Machine-learning estimates, not calculations

Calculations on a ZrRu(111)/PtTe(0001) junction with surrogate r2SCAN+rVV10 yield an ideal work of separation of 2.45 J m-2.

With surrogate r2SCAN+rVV10, we obtain for Pm-3m Fe4N(100) on Im-3m Mo(100) an ideal work of separation of 5.37 J m-2.

With surrogate r2SCAN+rVV10, we obtain for an IrGe4(0001)/thallium fluoride (001) junction (remark: this method failed a lab check: work of separation) an ideal work of separation of 0.65 J m-2.

Calculations on a PdCoO2(01-15)/Cu6Sn5(100) junction with surrogate r2SCAN+rVV10 yield an ideal work of separation of 2.64 J m-2.

Calculations on a dimolybdenum boride (211)/protactinium(110) junction with surrogate r2SCAN+rVV10 yield an ideal work of separation of 4.55 J m-2.

Calculations on a Ti2AlC(0001)/magnesium tetraboride (001) junction with surrogate r2SCAN+rVV10 (remark: this method failed a lab check: work of separation) yield an ideal work of separation of 4.79 J m-2.

With surrogate r2SCAN+rVV10, we obtain for a rubidium telluride (110)/calcium chromate (101) junction an ideal work of separation of 0.56 J m-2.

With surrogate r2SCAN+rVV10, we obtain for a silver sulfate (011)/Ga2AsP(112) [zincblende (110)] junction an ideal work of separation of 1.31 J m-2.

With surrogate r2SCAN+rVV10, we obtain for the CuAu(101)/zirconium nitride (110) interface (remark: this method has passed no lab check, and failed one on pairs that react) an ideal work of separation of 2.82 J m-2.

With surrogate r2SCAN+rVV10, we obtain for a Te2SO7(010)/Cu2CdSnTe4(001) junction an ideal work of separation of 0.19 J m-2.

Calculations on a HfRu(100)/tantalum oxynitride (100) junction with surrogate r2SCAN+rVV10 (remark: this method failed a lab check: work of separation) yield an ideal work of separation of 3.55 J m-2.

Calculations on a Zr2InN(10-10)/nickel germanide (001) junction with surrogate r2SCAN+rVV10 yield an ideal work of separation of 1.86 J m-2.

With surrogate r2SCAN+rVV10, we obtain for a diplatinum silicide (101)/cadmium bromide (0001) junction (remark: this method failed a lab check: work of separation) an ideal work of separation of 0.49 J m-2.

Calculations on P-3m1 SiTe2(10-10) on I41md NbP(103) with surrogate r2SCAN+rVV10 yield an ideal work of separation of 1.05 J m-2.

Calculations on a Ni3Sn4(001)/Ag3Sn(100) junction with surrogate r2SCAN+rVV10 yield an ideal work of separation of 1.64 J m-2.

With surrogate r2SCAN+rVV10, we obtain for R-3 MgPdF6(01-12) on R-3m CaCN2(01-12) an ideal work of separation of 0.82 J m-2.

Calculations on a ZrMo2(100)/barium hydride iodide (001) junction with surrogate r2SCAN+rVV10 (remark: this method failed a lab check: work of separation) yield an ideal work of separation of 0.81 J m-2.

With surrogate r2SCAN+rVV10, we obtain for a tantalum monoboride (001)/palladium monosilicide (101) junction an ideal work of separation of 3.99 J m-2.

With surrogate r2SCAN+rVV10, we obtain for a platinum silicide (011)/RbDyS2(11-20) junction (remark: this method failed a lab check: work of separation) an ideal work of separation of 1.18 J m-2.

Calculations on a potassium magnesium hydride (100)/silicon(110) junction with surrogate r2SCAN+rVV10 yield an ideal work of separation of 1.09 J m-2.

With surrogate r2SCAN+rVV10, we obtain for a BaMoO3(111)/lithium iodide (100) junction (remark: this method failed a lab check: work of separation) an ideal work of separation of 0.54 J m-2.

With surrogate r2SCAN+rVV10, we obtain for an AuZn(110)/yttrium orthoferrite (100) junction (remark: this method failed a lab check: work of separation) an ideal work of separation of 1.44 J m-2.

With surrogate r2SCAN+rVV10, we obtain for a V3Ge(110)/niobium(110) junction an ideal work of separation of 4.83 J m-2.

With surrogate r2SCAN+rVV10, we obtain for Cmcm Fe3Al2Si4(010) on P-31m CaSb2O6(10-11) (remark: this method failed a lab check: work of separation) an ideal work of separation of 2.69 J m-2.

Calculations on P-3m1 CaCd2Sb2(0001) on I-42d CaGeN2(110) with surrogate r2SCAN+rVV10 yield an ideal work of separation of 0.89 J m-2.

Calculations on an indium monoselenide (0001) (P-6m2)/gold(I) bromide (001) junction with surrogate r2SCAN+rVV10 yield an ideal work of separation of 0.18 J m-2.

Calculations on a Nb3Au(111)/titanium aluminide (101) junction with surrogate r2SCAN+rVV10 yield an ideal work of separation of 3.51 J m-2.

With surrogate r2SCAN+rVV10, we obtain for a chrome carbide (001)/yttrium diboride (11-20) junction an ideal work of separation of 3.61 J m-2.

With surrogate r2SCAN+rVV10, we obtain for a TaNi3(010)/PaIr3(110) junction an ideal work of separation of 5.11 J m-2.

Calculations on a TmAu(111)/Cu3Al(001) junction with surrogate r2SCAN+rVV10 yield an ideal work of separation of 2.67 J m-2.

Calculations on a titanium carbide (100)/Fe3Al2Si4(010) junction with surrogate r2SCAN+rVV10 yield an ideal work of separation of 2.29 J m-2.

Calculations on a Co2FeAl(100)/Ti8C5(01-12) junction with surrogate r2SCAN+rVV10 yield an ideal work of separation of 4 J m-2.